Machine-learning estimates for materials that may not exist (not first-principles results).

We ran ML-r2SCAN+U on protactinium tungsten oxide (PaWO₄) (space group I4₁/amd) and found that its predicted energy gap including spin-orbit interaction is 1.2 eV.

We ran ML-r2SCAN+rVV10 on indium titanium vanadium selenide (In₂TiV₂Se₆) (space group C2/m) and found that its imaginary part of the interband dielectric function at 1.5 eV is 10.

When Mg4PdAgCd2 (space group R-3m) is calculated with ML-r²SCAN, the ratio of absorption cross-section to particle volume for a small sphere suspended in water at wavelengths of 400 to 700 nm is 12 μm²/μm³.

When HfAgPO₅ (space group Cm) is calculated with ML-r²SCAN, the average elastic wave velocity vm is 2.7 km s⁻¹.

When the V_Se defect in mercury beryllium selenide (HgBeSe₂) (space group I-42d) (Δμ at the growth limit of lowest defect ΔHf) is calculated with ML-r2SCAN with HSE06 band edges (remark: further charges may be stable), the charge-state 0 formation energy (EF at the VB maximum) is 1.5 eV.

We ran ML-r2SCAN+SOC on K₂Hg(BrO₃)₂(NO₃)₂ (space group Pnnm) and found that its r2SCAN Eg w/ SOC is 3.0 eV.

When CsSnZnSiP₃ (space group C2/m) is calculated with ML-HSE06, the predicted smallest direct band-gap energy Eg,dir is 1.7 eV.

When NaTl2PuI6 (space group R3) is calculated with ML-r2SCAN+rVV10 shifted to the HSE06 gap, the ordinary refractive index at 589 nm is 2.0.

We ran ML-r2SCAN+rVV10 on trigonal hafnium disulfide (0001) on top of anti-Ruddlesden-Popper Ca₄P₂O (110) and found that its interface dipole is 2.4 eV.

When Sr2Cu3ZnTi4 (space group P-4m2) is calculated with ML-r²SCAN, the imaginary part of the interband dielectric function at 0.75 eV is 43.

We ran ML-r2SCAN+rVV10 on barium calcium arsenide (Ba₂CaAs₂) (space group Ibam) and found that its predicted smallest direct band-gap energy Eg,dir is 1.1 eV.

We ran ML-r2SCAN+SOC on ordered Sb₂Se₁.₅S₁.₅ (space group Pmc2₁) and found that its r2SCAN Eg w/ SOC is 1.1 eV.